Estimates for ideal, clean interfaces

Task: estimate the estimated r²SCAN+rVV10 result for the cubic TbZn (111)/orthorhombic RuP2 (101) interface (remark: this method failed a lab check: work of separation).
Answer: work per unit area to separate the interface into two free surfaces 3.3 J/m^2

Q: What does estimated r²SCAN+rVV10 give for Pm-3m TbHg(110) on P63/mmc Tm(0001)?
A: The work per unit area to separate the interface into two free surfaces is 2.4 J/m^2.

Q: What does estimated r²SCAN+rVV10 give for the orthorhombic WTe2 (001)/orthorhombic MgTi2O5 (001) interface (remark: this method failed a lab check: work of separation)?
A: The work per unit area to separate the interface into two free surfaces is 0.3 J/m^2.

Q: What does estimated r²SCAN+rVV10 give for anti-CdI2-type Nb2C (01−11) with a Pd (001) overlayer (remark: this method has passed no lab check, and failed one on pairs that react)?
A: The reversible work per unit area to separate the interface into two free surfaces is 4.2 J/m^2.

Task: estimate the estimated r²SCAN+rVV10 result for Pa-3 RuS2(100) on R-3m B6O(10-11).
Answer: work per unit area to separate the interface into two free surfaces 1.9 J/m^2

Task: estimate the estimated r²SCAN+rVV10 result for R-3m Sr3V2O8(01-12) on Fm-3m K2Pt(110).
Answer: work per unit area to separate the interface into two free surfaces 1 J/m^2

Task: estimate the estimated r²SCAN+rVV10 result for the cubic YNi2 (100)/tetragonal Zr5Te4 (100) interface.
Answer: work per unit area to separate the interface into two free surfaces 1.8 J/m^2

Task: estimate the estimated r²SCAN+rVV10 result for the hexagonal Zn (0001)/cubic LaPt2 (100) interface.
Answer: work per unit area to separate the interface into two free surfaces 2.3 J/m^2